amorphous ZrO₂–Al₂O₃–Ta₂O₅ (68.4 mol% ZrO₂, 24.3 mol% Al₂O₃, 7.2 mol% Ta₂O₅); ML-r²SCAN+rVV10 (remark: a learned potential made the glass); Young's modulus 139 GPa
amorphous Al₁₀B₂₄P₅₉S₇ (at.%, mass density 3.094 g cm⁻³); ML-r²SCAN+rVV10 (remark: a learned potential made the glass); Young's modulus 196 GPa
amorphous Zr₇₇Ta₂₃ (at.%); ML-r²SCAN (remark: a learned potential made the glass; the modulus is about 15% above a fully relaxed glass's); Young's modulus 70 GPa
amorphous Al₂O₃–ZrO₂ (85.2 mol% Al₂O₃, 14.8 mol% ZrO₂); ML-r²SCAN+rVV10 (remark: a learned potential made the glass); Young's modulus 161 GPa